Estimates for ideal, clean interfaces

crystal, method, remark, result
rutile CoF2(101)/palmierite-type Sr3V2O8(0001), ML-estimated r²SCAN+rVV10, -, separation work 0.86 J/m²
trigonal Ni2In3(0001)/orthorhombic MoO3(100), ML-estimated r²SCAN+rVV10, this method failed a lab check: work of separation, separation work 0.84 J/m²
PbFCl-type CaHBr(001)/tetragonal MnO2(100), ML-estimated r²SCAN+rVV10, -, separation work 0.31 J/m²
P63/mmc Tm(0001) on P213 CoSi(100), ML-estimated r²SCAN+rVV10, -, separation work 3.91 J/m²
bcc Mo(100)/β′-TaRu(110), ML-estimated r²SCAN+rVV10, -, separation work 5.31 J/m²
Sn(100)–wolframite-type InTaO4(010) interface, ML-estimated r²SCAN+rVV10, this method failed a lab check: a work of adhesion's change between two substrates, ideal work of separation (W_sep) 0.82 J/m²
I4/mcm Ni2B(101) on Pna21 ZnGeN2(100), ML-estimated r²SCAN+rVV10, this method failed a lab check: work of separation, separation work 2.69 J/m²
β-PbF2(110)/tetragonal KGa3(112), ML-estimated r²SCAN+rVV10, -, separation work 0.53 J/m²